Output of a DFT surrogate for real and hypothetical materials:

ML-r²SCAN predicts that Nb6WGa (Pm-3) has a B_0 of 191 GPa.